Estimates, from a fitted model

La$_{5}$Ir$_{3}$'s room-temperature ML-estimated Poisson's ratio is 0.37.
V$_{0.6}$Nb$_{0.4}$ is characterized by a room-temperature ML-estimated electrical resistivity of 37.3 μΩ cm.
The ML-estimated average atomic volume of Sm$_{3}$Te$_{4}$O$_{12}$F is 16.27 Å^3.
If I recall correctly, HAsS$_{2}$ has an ML-estimated thermal conductivity λ of 0.010 W/(cm K).